SiScTaTiON glass (25.8 at.% Si, 4.9 at.% Sc, 3.7 at.% Ta, 3 at.% Ti, 39.4 at.% O and 23.2 at.% N)
functional: ML-r²SCAN
remark: a learned potential made the glass
estimated gap with tail states: 2.3 eV

Se-Ge-As glass (33 at.% Ge and 18 at.% As, balance Se)
functional: ML-r²SCAN+D3
remark: a learned potential made the glass
estimated gap without tail states: 1.5 eV

As-Se-Sb glass (32 at.% Se and 18 at.% Sb, balance As)
functional: ML-HSE
remark: a learned potential made the glass
estimated gap without tail states: 1.7 eV

aluminum yttrium silicon tantalum oxide glass (Y/(Al+Y+Si+Ta) = 0.31, Si/(Al+Y+Si+Ta) = 0.15, Ta/(Al+Y+Si+Ta) = 0.06)
functional: ML-r²SCAN
remark: a learned potential made the glass
estimated gap with tail states: 4.3 eV